Crystal & Space group & Case & Theory & Isotopically pure lattice thermal conductivity [W m⁻¹ K⁻¹] \\
\hline
Ca₂BeO₃ (calcium beryllium oxide) & No. 63 & evaluated at temperature T = 300 K & ML-r²SCAN+rVV10 & 7.0 \\